Values estimated by a neural network for possibly hypothetical materials (not calculations):

[ML-r2SCAN+rVV10 with HSE06 band edges] BiZnS₂ (space group Pnma, #62), Zn-on-Bi antisite defect, defect formation energy minimized over growth conditions (remark: further charges may be stable): E_form (E_F at midgap) = 1.00 eV
[ML-r2SCAN+rVV10 with HSE06 band edges] GaB₄As₅ (space group Imm2, #44), native B interstitial, defect formation energy minimized over growth conditions (remark: further charges may be stable): E_form (E_F at midgap) = 4.79 eV
[an ML model of the study of a defect (r2SCAN, against HSE06's band edges)] Sr₅Bi₂O₂ (space group Ima2, #46), Li-on-Sr substitution (remark: further charges may be stable): defect formation energy for a midgap Fermi level, minimized over the allowed atomic chemical potentials = 0.53 eV
[ML-r2SCAN with HSE06 band edges] BaY₂Si₂O₇F₂ (space group P1̄, #2), vanadium-on-Y substitution, defect formation energy minimized over growth conditions (remark: further charges may be stable): E_form (E_F at midgap) = 1.16 eV
[ML-r2SCAN with HSE06 band edges] Mg₂₃CdN₁₆ (space group P1, #1), Nb-on-Mg substitution, defect formation energy minimized over growth conditions (remark: further charges may be stable): E_form (E_F at midgap) = 1.75 eV
[an ML model of the study of a defect (r2SCAN, against HSE06's band edges, with one trapped carrier's self-interaction removed)] Ca3SnSe4 (space group P2/c), As on Se's site (remark: further charges may be stable): defect formation energy for a midgap Fermi level, minimized over the allowed atomic chemical potentials = 0.50 eV
[ML-r2SCAN+rVV10 with HSE06 band edges] lead monotelluride (space group Fm3̄m, #225), N-on-Te substitution, defect formation energy minimized over growth conditions (remark: further charges may be stable): E_form (E_F at midgap) = 3.12 eV
[ML-r2SCAN with HSE06 band edges] GaVO4 (space group P-1), Br on O's site, in the growth that favours it most (remark: further charges may be stable): E_form (E_F at midgap) = 1.22 eV
[an ML model of the study of a defect (r2SCAN, against HSE06's band edges)] ZrSiO4 (space group I41/amd), interstitial Fe (remark: further charges may be stable): defect formation energy for a midgap Fermi level, minimized over the allowed atomic chemical potentials = 2.93 eV
[an ML model of the study of a defect (r2SCAN+rVV10, against HSE06's band edges)] ZnSc₂Se₄ (space group Pnma, #62), H interstitial (remark: further charges may be stable): defect formation energy for a midgap Fermi level, minimized over the allowed atomic chemical potentials = 1.75 eV
[ML-r2SCAN with HSE06 band edges] SrGa2GeN4 (space group P21/m), O on N's site, in the growth that favours it most (remark: further charges may be stable): E_form (E_F at midgap) = 0.57 eV
[ML-r2SCAN with HSE06 band edges] SrMgP3O2N5 (space group P21/c), F on O's site, in the growth that favours it most (remark: further charges may be stable): E_form (E_F at midgap) = 1.74 eV
[ML-r2SCAN with HSE06 band edges] Sr3Ta6Si4O26 (space group P-62m), O vacancy, in the growth that favours it most (remark: further charges may be stable): E_form (E_F at midgap) = -2.04 eV
[ML-r2SCAN with HSE06 band edges] Ca3Zr3MoW2O16 (space group P-1), Mg on Mo's site, in the growth that favours it most (remark: further charges may be stable): E_form (E_F at midgap) = 0.60 eV
[ML-r2SCAN with HSE06 band edges] GaAl₂P₃ (space group Cc, #9), H interstitial, defect formation energy minimized over growth conditions (remark: further charges may be stable): E_form (E_F at midgap) = 2.04 eV
[ML-r2SCAN+rVV10 with HSE06 band edges] KGdSeS (space group R3m, #160), K-on-Se antisite defect, defect formation energy minimized over growth conditions (remark: further charges may be stable): E_form (E_F at midgap) = 1.35 eV